According to ML-r²SCAN+rVV10, glassy La₂O₃–Nb₂O₅–HfO₂ (65.7 mol% La₂O₃, 24.8 mol% Nb₂O₅, 9.5 mol% HfO₂) (remark: a learned potential made the glass) has a density of 6.06 g/cm³. At the ML-r²SCAN+rVV10 level, glassy SiO₂–WO₃ (66 mol% SiO₂, 34 mol% WO₃) (remark: a learned potential made the glass) shows a density of 3.57 g/cm³. At the ML-r²SCAN+rVV10 level, amorphous Co51Bi34Y11Hf4 oxynitride with 15% N (remark: a learned potential made the glass) shows a density of 7.13 g/cm³. According to ML-r²SCAN+rVV10, glassy SnO₂–SiO₂–GeO₂ (60 mol% SnO₂, 28 mol% SiO₂, 12 mol% GeO₂) (remark: a learned potential made the glass) has a density of 5.00 g/cm³. According to ML-r²SCAN+rVV10, glassy HfO₂–SiO₂–TiO₂ (53 mol% HfO₂, 27 mol% SiO₂, 20 mol% TiO₂) (remark: a learned potential made the glass) has a density of 6.36 g/cm³. At the ML-r²SCAN+rVV10 level, glassy HfO₂–ZrO₂–SrO (45 mol% HfO₂, 30 mol% ZrO₂, 25 mol% SrO) (remark: a learned potential made the glass) shows a density of 6.87 g/cm³. At the ML-r²SCAN+rVV10 level, glassy SiO₂–Al₂O₃–Y₂O₃ (63.9 mol% SiO₂, 28.6 mol% Al₂O₃, 7.5 mol% Y₂O₃) (remark: a learned potential made the glass) shows a density of 2.92 g/cm³. At the ML-r²SCAN+rVV10 level, amorphous As26Ge28Te46 (remark: a learned potential made the glass) shows a density of 5.27 g/cm³. At the ML-r²SCAN+rVV10 level, glassy Ta₂O₅–SiO₂–Nb₂O₅ (44.8 mol% Ta₂O₅, 50.7 mol% SiO₂, 4.5 mol% Nb₂O₅) (remark: a learned potential made the glass) shows a density of 5.52 g/cm³. According to ML-r2SCAN, melt-quenched amorphous Fe₆₃W₁₆Y₁₅Ta₆ (at.%) (remark: a learned potential made the glass) has a density of 9.44 g/cm³. According to ML-r²SCAN+rVV10, amorphous Hf52W30Ge18 oxide (remark: a learned potential made the glass) has a density of 6.88 g/cm³. At the ML-r2SCAN level, amorphous Si52B38Ti10 (remark: a learned potential made the glass) shows a density of 4.05 g/cm³. According to ML-r2SCAN, amorphous Co75Nb12P13 (remark: a learned potential made the glass) has a density of 8.45 g/cm³. At the ML-r²SCAN+rVV10 level, amorphous Fe48Ti46Ta6 oxide (remark: a learned potential made the glass) shows a density of 4.82 g/cm³. According to ML-r2SCAN, melt-quenched amorphous Ca₇₄Fe₁₃B₁₃ (at.%) (remark: a learned potential made the glass) has a density of 2.05 g/cm³. According to ML-r²SCAN+rVV10, glassy Bi₂O₃–CaO (42.9 mol% Bi₂O₃, 57.1 mol% CaO) (remark: a learned potential made the glass) has a density of 6.52 g/cm³. According to ML-r2SCAN, amorphous Co65Hf19Y16 (remark: a learned potential made the glass) has a density of 9.16 g/cm³. According to ML-r2SCAN, glassy Ni₅₁Co₇B₄₂ (at.%) (remark: a learned potential made the glass) has a density of 7.54 g/cm³. According to ML-r²SCAN+rVV10, glassy B₁₄Te₁₁Se₇₅ (at.%) (remark: a learned potential made the glass) has a density of 4.20 g/cm³. At the ML-r²SCAN+rVV10 level, amorphous Ti67Cu33 oxide (remark: a learned potential made the glass) shows a density of 4.42 g/cm³. According to ML-r²SCAN+rVV10, glassy TiO₂–Ta₂O₅–Al₂O₃ (80.2 mol% TiO₂, 14.4 mol% Ta₂O₅, 5.4 mol% Al₂O₃) (remark: a learned potential made the glass) has a density of 5.05 g/cm³. At the ML-r2SCAN level, melt-quenched amorphous Ta₆₄Lu₁₄B₂₂ (at.%) (remark: a learned potential made the glass) shows a density of 14.12 g/cm³. According to ML-r²SCAN+rVV10, glassy Zr₀.₆₈Hf₀.₃₂O₁.₀₄N₀.₆₄ (remark: a learned potential made the glass) has a density of 6.99 g/cm³. According to ML-r²SCAN+rVV10, glassy In₂O₃–ZnO–WO₃ (37 mol% In₂O₃, 41.1 mol% ZnO, 21.9 mol% WO₃) (remark: a learned potential made the glass) has a density of 6.72 g/cm³. According to ML-r²SCAN+rVV10, melt-quenched amorphous Ga₆₆La₉Sb₂₅ (at.%) (remark: a learned potential made the glass) has a density of 5.96 g/cm³. According to ML-r²SCAN+rVV10, amorphous La53Al41Si6 oxide (remark: a learned potential made the glass) has a density of 5.01 g/cm³. At the ML-r2SCAN level, amorphous Co65Ni15P20 (remark: a learned potential made the glass) shows a density of 8.14 g/cm³. According to ML-r²SCAN+rVV10, glassy In₇Ge₁₂Te₅S₇₆ (at.%) (remark: a learned potential made the glass) has a density of 2.91 g/cm³. At the ML-r²SCAN+rVV10 level, glassy ZnO–SnO₂–Ga₂O₃ (51.1 mol% ZnO, 37.8 mol% SnO₂, 11.1 mol% Ga₂O₃) (remark: a learned potential made the glass) shows a density of 6.00 g/cm³. According to ML-r²SCAN+rVV10, glassy Sb₃₁Se₆₉ (at.%) (remark: a learned potential made the glass) has a density of 5.08 g/cm³. At the ML-r²SCAN+rVV10 level, glassy Ag₁₂As₁₆S₇₂ (at.%) (remark: a learned potential made the glass) shows a density of 3.32 g/cm³. According to ML-r2SCAN, amorphous Fe66C27Ta7 (remark: a learned potential made the glass) has a density of 8.28 g/cm³.